These calculated values have been blurred a little, so none is exact.

Question: For the V$_\text{O}$–Ga$_\text{Zr}$ complex in monoclinic ZrO$_2$ (P2$_1$/c), what is the lowest energy found relative to the nearest-neighbour configuration for defects 3.61 Å apart in charge state +1 in approximate r2SCAN? Answer: 0.85 eV.
System: the V$_\text{O}$–Ti$_\text{Hf}$ complex in monoclinic HfO$_2$; functional: approximate r2SCAN; lowest energy found relative to the nearest-neighbour configuration for defects 4.52 Å apart in charge state +2: about 0.52 eV.
Approximate r2SCAN predicts the lowest energy found relative to the nearest-neighbour configuration for defects 4.49 Å apart in charge state +2 for F on O's site next to Ge on Y's site in cubic Y2O3 (Ia-3) to be 0.4 eV.
Going by approximate r2SCAN, the lowest energy found relative to the nearest-neighbour configuration for defects 4.54 Å apart in charge state +2 for the Sn$_\text{Ga}$–O$_\text{N}$ complex in wurtzite GaN (P6$_3$mc) should be -0.48 eV.
In approximate r2SCAN, the lowest energy found relative to the nearest-neighbour configuration for defects 5.67 Å apart in charge state +2 associated with the Al$_\text{Zn}$–Al$_\text{Zn}$ complex in zinc-blende ZnSe (F$\bar{4}$3m) is about 0.00 eV.
This section concerns O on N's site next to a vacancy of Ga in wurtzite GaN (P63mc), whose lowest energy found relative to the nearest-neighbour configuration for defects 3.74 Å apart in charge state -2 in approximate r2SCAN is about 1.25 eV.
Approximate r2SCAN | the V$_\text{O}$–V$_\text{In}$ complex in bixbyite In$_2$O$_3$ | lowest energy found relative to the nearest-neighbour configuration for defects 4.78 Å apart in charge state -1 | 1.08 eV
For a system consisting of the N$_\text{O}$–F$_\text{O}$ complex in monoclinic Ga$_2$O$_3$, the approximate r2SCAN lowest energy found relative to the nearest-neighbour configuration for defects 4.01 Å apart in charge state 0 is about 0.1 eV.
The table lists the approximate r2SCAN lowest energy found relative to the nearest-neighbour configuration for defects 2.95 Å apart in charge state 0 for the As$_\text{C}$–Al$_\text{C}$ complex in diamond (C) as -1.53 eV.
The lowest energy found relative to the nearest-neighbour configuration for defects 4.91 Å apart in charge state +2 obtained with approximate r2SCAN for the V$_\text{O}$–Ti$_\text{Zr}$ complex in baddeleyite (ZrO$_2$) is 0.4 eV.
For the lowest energy found relative to the nearest-neighbour configuration for defects 3.92 Å apart in charge state -1 for the Mg$_\text{Hf}$–F$_\text{O}$ complex in monoclinic HfO$_2$, the approximate r2SCAN value is 0.7 eV.
For C on O's site next to a vacancy of O in monoclinic ZrO2 (P21/c), the approximate r2SCAN lowest energy found relative to the nearest-neighbour configuration for defects 4.04 Å apart in charge state 0 is about 0.8 eV.
When N on O's site next to Si on In's site in bixbyite In2O3 (Ia-3) is treated with approximate r2SCAN, the lowest energy found relative to the nearest-neighbour configuration for defects 4.3 Å apart in charge state 0 is 0.1 eV.
